Machine-learning estimates, not calculations

We ran estimated HSE06 on the I_O-Re_Si complex in alpha-quartz SiO2 [P3221] and found that its energy gain upon I_O(+1) + Re_Si(+1) → I_O–Re_Si(+2) is -0.3 eV. When the nearest-neighbour pair of As on the C sublattice and Ge at a site normally held by C in 3C-SiC is calculated with ML-HSE06 (remark: shallow levels aren't counted), the transition level below conduction band (+2/+1) is 2.13 eV.